{"compound": "KCu3MoS4", "space_group": "#3", "method": "ML-DFT (r2SCAN)", "predicted E_g [eV]": 0.0}
{"compound": "BaSrIn2Se5", "space_group": "#54", "method": "ML-DFT (r2SCAN)", "predicted E_g [eV]": 1.6}